Estimates, from a fitted model

Columns: ML-estimated direct band gap [eV]; ML-estimated microhardness [GPa]
Cd0.9Cu0.1O, 1.65, 4.23
NH22SnAl11O5, 3.97, 3.92
GeS₀.₂₃Se₀.₇₇, 1.28, 1.35
MoTi0.005Se1.995, 1.44, 3.65
SrMn2P2O8, 4.87, 4.39
CsTcO₄ (I4₁/a), 4.56, 1.38
SbSH, 2.25, 1.11
Y2Sr4TiH2O10, 4.45, 6.4